Crystal & Symmetry & Method & Remark & Highest zone-center phonon [cm⁻¹] \\
\hline
Al1 In1 Na2 Sn4 & #5 & ML-r2SCAN meta-GGA & without LO-TO splitting & 263 \\
Cs4 O5 Rb2 Zn2 & #12 & ML-r2SCAN meta-GGA & without LO-TO splitting & 584 \\
Gd3GaO & Pm-3m & ML-r2SCAN meta-GGA & without LO-TO splitting & 358 \\
Ca2 Ge2 Li2 Se3 Sr2 Te4 & #8 & ML-r2SCAN+rVV10 & without LO-TO splitting & 335 \\
full-Heusler Co2TiSi & - & ML-r2SCAN meta-GGA & without LO-TO splitting & 319 \\
Al6 Fe5 Si16 Th7 & #4 & ML-r2SCAN meta-GGA & without LO-TO splitting & 446 \\
MgMnCo3Pb4Se9 & I4/mmm & ML-r2SCAN meta-GGA & without LO-TO splitting & 246 \\
Cr1 F5 Sr1 & #9 & ML-r2SCAN meta-GGA & without LO-TO splitting & 633 \\